# Machine-learning estimates for known or invented materials (not first-principles results)

With ML-r²SCAN+rVV10, we obtain for the interface between scandium trialuminide (111) and indium tantalate (010) (wolframite structure) (remark: this method failed a lab check) a work of adhesion Wad (at most 2γ_metal) of 1.77 J/m².

Calculations on the interface between rhenium(0001) and tungsten dioxide (100) (tugarinovite structure) with ML-r²SCAN+rVV10 (remark: this method failed a lab check) yield a work of adhesion Wad (at most 2γ_metal) of 2.35 J/m².

Calculations on CuAu(101) on WSi2(110) (molybdenum disilicide structure) with ML-r²SCAN+rVV10 (remark: this method failed a lab check) yield a work of adhesion Wad (at most 2γ_metal) of 2.78 J/m².

Calculations on Au(111) on MgF2(100) (rutile structure) with ML-r²SCAN+rVV10 (remark: this method failed a lab check) yield a work of adhesion Wad (at most 2γ_metal) of 0.304 J/m².

Calculations on the interface between osmium(0001) and Al-terminated Ta2AlC(0001) (211 MAX structure) with ML-r²SCAN+rVV10 (remark: this method failed a lab check) yield a work of adhesion Wad (at most 2γ_metal) of 4.68 J/m².

Calculations on the interface between zinc(0001) and molybdenum mononitride (10−10) (δ-MoN structure) with ML-r²SCAN+rVV10 (remark: this method failed a lab check) yield a work of adhesion Wad (at most 2γ_metal) of 1.12 J/m².

Calculations on Au(001) on BeO(10−10) (wurtzite structure) with ML-r²SCAN+rVV10 (remark: this method failed a lab check) yield a work of adhesion Wad (at most 2γ_metal) of 0.61 J/m².

With ML-r²SCAN+rVV10, we obtain for the interface between niobium(110) and PtCoO2(01−12) (delafossite structure) (remark: this method failed a lab check) a work of adhesion Wad (at most 2γ_metal) of 3.93 J/m².

With ML-r²SCAN+rVV10, we obtain for the interface between Pt3Sn(111) and silicon carbide (110) (zinc blende structure) (remark: this method failed a lab check) a work of adhesion Wad (at most 2γ_metal) of 3.10 J/m².

Calculations on the interface between zinc(0001) and N-terminated Ti3AlN(001) (antiperovskite structure) with ML-r²SCAN+rVV10 (remark: this method failed a lab check) yield a work of adhesion Wad (at most 2γ_metal) of 1.12 J/m².

With ML-r²SCAN+rVV10, we obtain for the interface between cadmium(0001) and dititanium nitride (111) (anti-rutile structure) (remark: this method failed a lab check) a work of adhesion Wad (at most 2γ_metal) of 0.93 J/m².

Calculations on the interface between titanium nitride (001) and alumina(0001) (corundum structure) with ML-r²SCAN+rVV10 (remark: this method failed a lab check) yield a work of adhesion Wad (at most 2γ_metal) of 1.06 J/m².

With ML-r²SCAN+rVV10, we obtain for the interface between palladium(001) and Re-terminated rhenium diboride (0001) (rhenium diboride structure) (remark: this method failed a lab check) a work of adhesion Wad (at most 2γ_metal) of 4.26 J/m².

With ML-r²SCAN+rVV10, we obtain for the interface between palladium(001) and Sn-terminated zirconium tin carbide (0001) (211 MAX structure) (remark: this method failed a lab check) a work of adhesion Wad (at most 2γ_metal) of 3.90 J/m².

With ML-r²SCAN+rVV10, we obtain for Y(0001) on IrO2(100) (rutile structure) (remark: this method failed a lab check) a work of adhesion Wad (at most 2γ_metal) of 2.42 J/m².

Calculations on the interface between tantalum(110) and germanium dioxide (101) (rutile structure) with ML-r²SCAN+rVV10 (remark: this method failed a lab check) yield a work of adhesion Wad (at most 2γ_metal) of 4.00 J/m².

With ML-r²SCAN+rVV10, we obtain for Cr(110) on ZrC(001) (rock salt structure) (remark: this method failed a lab check) a work of adhesion Wad (at most 2γ_metal) of 2.99 J/m².

With ML-r²SCAN+rVV10, we obtain for the interface between cerium(001) and calcium titanate (001) (orthorhombic perovskite structure) (remark: this method failed a lab check) a work of adhesion Wad (at most 2γ_metal) of 2.01 J/m².

With ML-r²SCAN+rVV10, we obtain for the interface between lead(111) and titanium monosilicide (001) (FeB structure) (remark: this method failed a lab check) a work of adhesion Wad (at most 2γ_metal) of 0.92 J/m².

Calculations on the interface between rhodium(001) and Ti-terminated calcium titanate (010) (orthorhombic perovskite structure) with ML-r²SCAN+rVV10 (remark: this method failed a lab check) yield a work of adhesion Wad (at most 2γ_metal) of 1.83 J/m².

Calculations on Cd(0001) on Sn-ended Zr2SnC(0001) (211 MAX structure) with ML-r²SCAN+rVV10 (remark: this method failed a lab check) yield a work of adhesion Wad (at most 2γ_metal) of 0.94 J/m².

With ML-r²SCAN+rVV10, we obtain for the interface between gallium(010) and ceria(110) (fluorite structure) (remark: this method failed a lab check) a work of adhesion Wad (at most 2γ_metal) of 1.38 J/m².

Calculations on Ag(001) on YF3(111) (β-YF3 structure) with ML-r²SCAN+rVV10 (remark: this method failed a lab check) yield a work of adhesion Wad (at most 2γ_metal) of 0.51 J/m².

Calculations on the interface between platinum(001) and nickel monosilicide (111) (MnP structure) with ML-r²SCAN+rVV10 (remark: this method failed a lab check) yield a work of adhesion Wad (at most 2γ_metal) of 4.49 J/m².

Calculations on Pb(111) on VSi-ended V3Si(001) (A15 structure) with ML-r²SCAN+rVV10 (remark: this method failed a lab check) yield a work of adhesion Wad (at most 2γ_metal) of 0.92 J/m².

With ML-r²SCAN+rVV10, we obtain for the interface between niobium(110) and tin dioxide (101) (rutile structure) (remark: this method failed a lab check) a work of adhesion Wad (at most 2γ_metal) of 3.97 J/m².

With ML-r²SCAN+rVV10, we obtain for the interface between cobalt(0001) and palladium silicide (0001) (Fe2P structure) (remark: this method failed a lab check) a work of adhesion Wad (at most 2γ_metal) of 3.22 J/m².

Calculations on the interface between calcium(111) and yttrium fluoride (001) (β-YF3 structure) with ML-r²SCAN+rVV10 (remark: this method failed a lab check) yield a work of adhesion Wad (at most 2γ_metal) of 0.81 J/m².

With ML-r²SCAN+rVV10, we obtain for the interface between iridium(001) and calcium molybdate (112) (scheelite structure) (remark: this method failed a lab check) a work of adhesion Wad (at most 2γ_metal) of 1.05 J/m².

Calculations on Cu3Au(111) on WSi2(001) (molybdenum disilicide structure) with ML-r²SCAN+rVV10 (remark: this method failed a lab check) yield a work of adhesion Wad (at most 2γ_metal) of 3.05 J/m².

Calculations on the interface between lead(001) and dimolybdenum nitride (100) (anti-anatase structure) with ML-r²SCAN+rVV10 (remark: this method failed a lab check) yield a work of adhesion Wad (at most 2γ_metal) of 0.92 J/m².

Calculations on the interface between lanthanum(001) and divanadium carbide (111) (ζ-Fe2N structure) with ML-r²SCAN+rVV10 (remark: this method failed a lab check) yield a work of adhesion Wad (at most 2γ_metal) of 1.65 J/m².